| crystal | space group | system | functional | remark | result |
|---|---|---|---|---|---|
| Mg1 O6 Sn1 V2 | P21212 | vanadium monovacancy (v_V) | ML-DFT-HSE06 | further charges may be stable | (0/-1) charge transition level above the VBM 1.49 eV |
| ThOTe(001) (P4/nmm)/Ge(111) (Fd-3m) | - | - | ML-r2SCAN+rVV10 with HSE06 band edges | - | E_v(film) - E_v(substrate) -0.64 eV |
| amorphous germanium-arsenic-nitrogen-tellurium (35 at.% Ge, 22 at.% As, 19 at.% N and 24 at.% Te) | - | - | an ML model of a learned potential | - | mass density ρ_m 4.82 g/cc |
| La3 N1 O1 Te2 | Pnma | - | ML-DFT-PBEsol | - | estimated band gap 1.28 eV |
| amorphous tungsten-tantalum-hafnium alloy (82 at.% W, 11 at.% Ta and 7 at.% Hf) | - | - | ML-DFT-r2SCAN | a learned potential made the glass | material density 16.65 g/cc |
| Cu1 F2 | Fm-3m | (111) surface plane | an ML model of the study of adsorption in HSE06 (starting from r2SCAN's structures) | - | adsorption energy E_ads of CO calculated with the HSE06 hybrid functional -0.19 eV |
| interface between ZrOs and AlN(0001) | - | - | ML-DFT-r2SCAN | - | γ_int 2.41 J/m² |
| a-Nb23.1Y6.5La1.2O69.2 | - | - | ML-r2SCAN+rVV10 | a learned potential made the glass | formation energy per atom (E_form) -3.10 eV atom⁻¹ |
| Al13 O20 | C2/m | (001) surface plane | ML-DFT-r2SCAN | - | E_surf 1.14 J/m² |
| La5Mn2Al4 | Pbam | - | ML-DFT-r2SCAN | - | enthalpy of formation -0.28 eV atom⁻¹ |
| R-3m Bi2Te3(0001) on P3121 BeF2(10-11) | - | - | ML-r2SCAN+rVV10 with HSE06 band edges | - | E_v(film) - E_v(substrate) 6.64 eV |
| InSe(0001) (P63/mmc) covered by Co2Al9(101) (P21/c) | - | - | ML-r2SCAN+rVV10 with HSE06 band edges | this method failed a lab check | Schottky barrier to the conduction band 0.12 eV |